* Pm-3m BaMoO3(100) on Fm-3m SnF3(100): ML-r2SCAN+rVV10 with HSE06 band edges (remark: this method failed a lab check) E_c − E_F at the interface 0.85 eV
* Be3O2S (P3m1): ML-HSE06 with spin-orbit coupling estimated bandgap 5.09 eV
* orthorhombic Ba6MgZn2Se3S6 (Pnma): ML-PBEsol estimated bandgap 1.91 eV
* monoclinic HfTc2O6 (C2/m): ML-r2SCAN isotopically pure average lattice thermal conductivity at 300 K (r2SCAN, BTE) 18.4 W/mK
* triclinic AgBi3O2(PO4)2 (P1), point defect C_O: ML-r2SCAN with HSE06 band edges (remark: further charges may be stable) (0/-) defect level above the top of the valence band 1.53 eV
* orthorhombic Zr4TiNi5MoPt (Imm2): ML-r2SCAN shear modulus of elasticity 59 GPa
* tetragonal KGdO2 (I-42d): ML-r2SCAN+U shear modulus of elasticity 14.6 GPa
* melt-quenched amorphous Ti0.66La0.34O0.663N0.778: ML-r2SCAN+rVV10 (remark: a learned potential made the glass) mass density (ρ) 5.05 g/cm3
* orthorhombic La2RhSn6 (Amm2), (0 0 1) facet: ML-r2SCAN work function 4.15 eV
* monoclinic RuCo (P21/m), (2 0 -1) facet: ML-r2SCAN work function 4.90 eV
* Ti3CoNi2 (I-4m2): ML-r2SCAN plasma frequency 3.29 eV
* Na3HgPt4O12 (R3), neutral O vacancy, O-rich: ML-r2SCAN formation energy 0.56 eV
* Ca3CuO4 (R-3c), (0001) surface: ML-r2SCAN ionization potential 4.02 eV
* magnesium bromide (0001) contacted by cadmium(0001): ML-r2SCAN+rVV10 with HSE06 band edges (remark: this method failed a lab check) E_c − E_F at the interface 1.26 eV
* Pt5Rh3 (Pmm2): ML-r2SCAN plasma frequency 6.46 eV
* tetragonal Ca5Ti3Al3Ag4Ir6 (P4/mmm): ML-r2SCAN plasma frequency 2.88 eV
* melt-quenched amorphous (SiO2)0.326(WO3)0.316(ZnO)0.305(Al2O3)0.053: ML-r2SCAN+rVV10 (remark: a learned potential made the glass) modulus of elasticity in tension 52.0 GPa
* gallium phosphide (110) on hafnium trisulfide (001): ML-r2SCAN+rVV10 with HSE06 band edges ΔE_v (film relative to the substrate) 0.98 eV
* amorphous Ba54Si28Y18 oxide: ML-r2SCAN with HSE06's shift (remark: a learned potential made the glass; this method failed a lab check) estimated Tauc gap energy E_T 5.12 eV
* RbHoO2(0001)/germanium(110), lattice match 2: ML-r2SCAN+rVV10 (remark: this method failed a lab check) ideal work of separation 0.41 J/m²
* triclinic Ag2HgSiSe4 (P-1), Hg vacancy diffusion, ion charge: 1, path: the easiest: ML-r2SCAN on a learned potential's paths barrier height for migration 0.63 eV
* SmSnAs2P (P21), temperature: 300: ML-r2SCAN isotopically pure average lattice thermal conductivity at 300 K (r2SCAN, BTE) 3.7 W/mK
* monoclinic Ba2Y2GeMoO10 (P2), (0 2 3) facet, from the bulk band edges: ML-HSE06 ionization potential 6.78 eV
* orthorhombic Sr2MnGaO5 (Pnnn), Ga/Mn site exchange, charge: 0: ML-r2SCAN+U swap energy ΔE_swap for two nearby atoms 1.19 eV